Rough figures, taken from calculations and perturbed at random

## zinc-blende BN, (S$_{\mathrm{N}}$–V$_{\mathrm{N}}$) defect complex
approximate HSE06 results
remark: S_N–v_N can rearrange into a lower defect; at or just beyond a band edge in HSE06
trap level E$_t$ − E$_v$ (+3/+2): -0.41 eV

## Si, (Pt$_{\mathrm{Si}}$–Li$_{\mathrm{i}}$) defect complex
approximate HSE06 results
trap level E$_t$ − E$_v$ (0/−1): 0.92 eV

## monoclinic Al$_2$O$_3$ in No. 12, Br$_{\mathrm{i}}$ migration, θ-phase, q = +1
approximate HSE06 results
[0 1 0] migration barrier: 0.59 eV

## ZnTe in F-43m, P on Te's site next to P on Te's site
approximate HSE06 results
trap level E$_t$ − E$_v$ (+1/0): -0.53 eV

## monoclinic Ga$_2$O$_3$, (Hf$_{\mathrm{Ga}}$–Zn$_{\mathrm{Ga}}$) defect complex
approximate HSE06 results
trap level E$_t$ − E$_v$ (+1/0): 0.12 eV

## ZnO, (Ag$_{\mathrm{Zn}}$–In$_{\mathrm{Zn}}$) defect complex
approximate HSE06 results
trap level E$_t$ − E$_v$ (+1/0): 0.55 eV

## cubic Y$_2$O$_3$ in No. 206, S–vacancy pair moving on the O sublattice, bixbyite, q = +2
approximate r2SCAN results
energy barrier for three-dimensional migration: 3.29 eV

## GaN, (As$_{\mathrm{N}}$–F$_{\mathrm{i}}$) defect complex
approximate HSE06 results
remark: the host may rearrange around As_N–F_i(+1); As_N–F_i can rearrange into a lower defect; F_i can rearrange into a lower defect
E$_{bind}$ for (As$_{\mathrm{N}}$-F$_{\mathrm{i}}$)$^{•}$ formed from As$_{\mathrm{N}}^{×}$ + F$_{\mathrm{i}}^{•}$ (positive if bound): 1.31 eV

## cubic Sc$_2$O$_3$ in No. 206, (Al$_{\mathrm{Sc}}$–V$_{\mathrm{Sc}}$) defect complex
approximate HSE06 results
remark: the host may rearrange around Al_Sc–v_Sc(+1); the host may rearrange around v_Sc(+1)
E$_{bind}$ for (Al$_{\mathrm{Sc}}$-V$_{\mathrm{Sc}}$)$^{•}$ formed from Al$_{\mathrm{Sc}}^{×}$ + V$_{\mathrm{Sc}}^{•}$ (positive if bound): 0.71 eV

## c-In$_2$O$_3$, (Mo$_{\mathrm{In}}$–Si$_{\mathrm{In}}$) defect complex
approximate HSE06 results
E$_{bind}$ for (Mo$_{\mathrm{In}}$-Si$_{\mathrm{In}}$)$^{••••}$ formed from Mo$_{\mathrm{In}}^{•••}$ + Si$_{\mathrm{In}}^{•}$ (positive if bound): -0.47 eV

## anatase (TiO$_2$), (F$_{\mathrm{O}}$–N$_{\mathrm{O}}$) defect complex
approximate HSE06 results
remark: F_O–N_O(+8) may not be converged; the host may rearrange around N_O(+7); N_O(+7) may not be converged
E$_{bind}$ for (F$_{\mathrm{O}}$-N$_{\mathrm{O}}$)$^{••••••••}$ formed from F$_{\mathrm{O}}^{•}$ + N$_{\mathrm{O}}^{•••••••}$ (positive if bound): -1.64 eV

## α-quartz SiO$_2$ in No. 154, (As$_{\mathrm{Si}}$–O$_{\mathrm{i}}$) defect complex
approximate HSE06 results
trap depth E$_c$ − E$_t$ (+1/0): 5.74 eV

## Ge, Hf$_{\mathrm{i}}$ migration, q = +2, unpaired electrons: 2
approximate HSE06 results
energy barrier for three-dimensional migration: 1.44 eV

## fluorite CaF$_2$, (V$_{\mathrm{F}}$–V$_{\mathrm{F}}$) defect complex
approximate HSE06 results
E$_{bind}$ for neutral defects (positive if bound): 0.67 eV

## 4H-SiC in No. 186, (B$_{\mathrm{Si}}$–V$_{\mathrm{Si}}$) defect complex
approximate HSE06 results
remark: B_Si–v_Si can rearrange into a lower defect; v_Si can rearrange into a lower defect
E$_{bind}$ for (B$_{\mathrm{Si}}$-V$_{\mathrm{Si}}$)′′′ formed from B$_{\mathrm{Si}}$′ + V$_{\mathrm{Si}}$′′ (positive if bound): -0.62 eV

## trigonal GeO$_2$ in No. 152, interstitial vanadium diffusion, α-quartz, q = +2, unpaired electrons: 3
approximate HSE06 results
[0 0 1] migration barrier: 0.29 eV

## monoclinic ZrHfO$_4$ in No. 7, (F$_{\mathrm{O}}$–O$_{\mathrm{i}}$) defect complex, long-range-ordered alloy
approximate HSE06 results
remark: F_O–O_i(-1) has rearranged away from the named sites
E$_{bind}$ for (F$_{\mathrm{O}}$-O$_{\mathrm{i}}$)′ formed from F$_{\mathrm{O}}^{•}$ + O$_{\mathrm{i}}$′′ (positive if bound): 1.02 eV

## hexagonal BeO in No. 186, Zn$_{\mathrm{i}}$ migration, wurtzite, q = +2
approximate HSE06 results
E$_m$ in the (0 0 1) plane: 0.91 eV

## baddeleyite-type HfO$_2$, (Si$_{\mathrm{Hf}}$–Li$_{\mathrm{i}}$) defect complex
approximate HSE06 results
E$_{bind}$ for (Si$_{\mathrm{Hf}}$-Li$_{\mathrm{i}}$)$^{•}$ formed from Si$_{\mathrm{Hf}}^{×}$ + Li$_{\mathrm{i}}^{•}$ (positive if bound): 1.03 eV

## Ru in P63/mmc, C migration by the interstitial mechanism, hcp
approximate r2SCAN results
[0 0 1] migration barrier: 1.66 eV

## InGaZnO4 in P2/m, N on O's site next to a vacancy of Ga, an ordered alloy
approximate HSE06 results
remark: the host may rearrange around N_O–v_Ga(+1); the host may rearrange around N_O–v_Ga(0)
trap level E$_t$ − E$_v$ (+1/0): 2.66 eV

## InGaAs2 in P-4m2, P migration by the vacancy mechanism, ordered zinc-blende, on As's site, paired with a vacancy of As, charge +1
approximate r2SCAN results
E$_m$ in the (0 0 1) plane: 2.47 eV

## zinc-blende SiGe in No. 216, (P$_{\mathrm{Ge}}$–V$_{\mathrm{Si}}$) defect complex, long-range-ordered alloy
approximate HSE06 results
E$_{bind}$ for neutral defects (positive if bound): 1.75 eV

## antiferrodistortive TiSrO$_3$, (Mg$_{\mathrm{Ti}}$–Mg$_{\mathrm{Ti}}$) defect complex
approximate HSE06 results
remark: sensitive to the host's soft mode; the perfect host can distort, which the reference lacks; the host may rearrange around Mg_Ti–Mg_Ti(0); the host may rearrange around Mg_Ti(0)
E$_{bind}$ for neutral defects (positive if bound): -0.21 eV

## CdTe in F-43m, Al migration by the vacancy mechanism, zinc-blende, on Cd's site, paired with a vacancy of Cd, charge -1
approximate r2SCAN results
energy barrier for three-dimensional migration: 1.31 eV

## hafnon (HfSiO$_4$), (B$_{\mathrm{Si}}$–P$_{\mathrm{Si}}$) defect complex
approximate HSE06 results
remark: some electrons of B_Si–P_Si(-4) may be the host's own; B_Si–P_Si(-4) may not be converged; some electrons of P_Si(-3) may be the host's own
E$_{bind}$ for (B$_{\mathrm{Si}}$-P$_{\mathrm{Si}}$)′′′′ formed from B$_{\mathrm{Si}}$′ + P$_{\mathrm{Si}}$′′′ (positive if bound): -0.4 eV

## AlN, (Be$_{\mathrm{Al}}$–Hf$_{\mathrm{Al}}$) defect complex
approximate HSE06 results
E$_{bind}$ for Fermi level in the middle of the gap (positive if bound): 0.51 eV

## rhombohedral LaAlO3 in R-3c, Sr on La's site next to a vacancy of La
approximate HSE06 results
remark: Sr_La–v_La(+1) has rearranged away from the named sites; the host may rearrange around Sr_La–v_La(+1); a lower state of Sr_La–v_La(+1) may be missing
E$_{bind}$ for (Sr$_{\mathrm{La}}$-V$_{\mathrm{La}}$)$^{•}$ formed from Sr$_{\mathrm{La}}^{×}$ + V$_{\mathrm{La}}^{•}$ (positive if bound): 1.61 eV

## ZnSe, P$_{\mathrm{i}}$ migration, q = -1
approximate r2SCAN results
energy barrier for three-dimensional migration: 0.8 eV

## 2H-WSe$_2$, (O$_{\mathrm{Se}}$–Ta$_{\mathrm{W}}$) defect complex
approximate HSE06 results
E$_{bind}$ for (O$_{\mathrm{Se}}$-Ta$_{\mathrm{W}}$)′ formed from O$_{\mathrm{Se}}^{×}$ + Ta$_{\mathrm{W}}$′ (positive if bound): 0.27 eV

## hexagonal La2O3 in P-3m1, Al on La's site next to F on O's site
approximate HSE06 results
E$_{bind}$ for Fermi level in the middle of the gap (positive if bound): 0.7 eV

## GaP, (Cd$_{\mathrm{Ga}}$–Si$_{\mathrm{Ga}}$) defect complex
approximate HSE06 results
E$_{bind}$ for neutral defects (positive if bound): 2.66 eV